Compound; Space group; Functional; Result
Ba₂GeMoO₆; Fm3̄m; ML-r2SCAN+U and HSE06; static dielectric constant κ 24.4
Fe3Ge on InAlP2(001); -; ML-DFT (r2SCAN); interface energy E_int 1.72 J/m²